Estimates from a network trained on simulations for real and hypothetical materials:

With ML-r2SCAN, quasi-harmonic to first order, we obtain for Ti3Tl2O (space group P4_132, cubic) a mean linear thermal expansion at 300 K by r2SCAN of 12.7 10⁻⁶/K.
Calculations on a neutral Au monovacancy (V_Au) in Re2Au (space group Pnma, orthorhombic) (Au-rich chemical potentials) with ML-DFT (r2SCAN) yield a formation energy of 1.29 eV.